Surrogate-model predictions

- In(101) deposited on NbN(110): estimated r2SCAN+rVV10 (remark: this method has passed no lab check, and failed one on pairs that react) interface separation energy 2.1 J/m²